According to ML-r²SCAN, ordered Mg₀.₅Zn₂.₅Pd (No. 55) has a free-carrier plasma frequency of 6.87 eV.
According to ML-r²SCAN, Mn₂Be₁₇ (No. 156) has a free-carrier plasma frequency of 2.74 eV.
According to ML-r²SCAN, LuFe₆Si (No. 2) has a free-carrier plasma frequency of 3.33 eV.
At the ML-r²SCAN level, RuMo4Ge3 (I4/mcm) shows a free-carrier plasma frequency of 2.73 eV.
At the ML-r²SCAN level, Ti₄Mo (No. 11) shows a free-carrier plasma frequency of 2.69 eV.
According to ML-r²SCAN+rVV10, AgIn₅S₈ (No. 166) has a free-carrier plasma frequency of 0.58 eV.
According to ML-r²SCAN, BaAg₃As₂ (No. 12) has a free-carrier plasma frequency of 2.26 eV.
At the ML-r²SCAN level, CdPtZn₂ (No. 63) shows a free-carrier plasma frequency of 6.22 eV.